Estimates for ideal, clean interfaces

With estimated r2SCAN+rVV10, we obtain for Fm-3m YH2(111) on R-3m Pt3Te4(0001) a work of separation of 1.1 J/m².

Calculations on a NiSi₂(111)/Ga₃PO₇(112̄0) stack with estimated r2SCAN+rVV10 (remark: this method failed a lab check: work of separation) yield a work of separation of 2.1 J/m².

With estimated r2SCAN+rVV10, we obtain for a Mo₂GaC(0001)/Ta₂Si(101) stack a work of separation of 4.9 J/m².

Calculations on a RbErO₂(101̄4)/NaHoS₂(0001) stack with estimated r2SCAN+rVV10 yield a work of separation of 0.7 J/m².

Calculations on a Bi₂Se₃(0001)/AlNbO₄(001) stack with estimated r2SCAN+rVV10 yield a work of separation of 0.2 J/m².

With estimated r2SCAN+rVV10, we obtain for P21/m TiS3(10-1) on Pm-3m BaZrO3(110) a work of separation of 0.7 J/m².

Calculations on Fm-3m Ag(111) on Fm-3m Rh2P(100) with estimated r2SCAN+rVV10 yield a work of separation of 2.9 J/m².

Calculations on a Zr₅Te₄(100)/SnO₂(100) stack with estimated r2SCAN+rVV10 (remark: this method failed a lab check: work of separation) yield a work of separation of 1.4 J/m².

Calculations on a Zr₅Si₃(0001)/Sc₅Ge₃(0001) stack with estimated r2SCAN+rVV10 yield a work of separation of 3.6 J/m².

Calculations on a TaB₂(0001)/Tc(101̄0) stack with estimated r2SCAN+rVV10 yield a work of separation of 5.5 J/m².

With estimated r2SCAN+rVV10, we obtain for a TiTe₂(0001)/Cu(110) stack a work of separation of 1.3 J/m².

Calculations on Pm-3n Mo3Ge(100) on I4/mcm Nb5Si3(100) with estimated r2SCAN+rVV10 yield a work of separation of 4.5 J/m².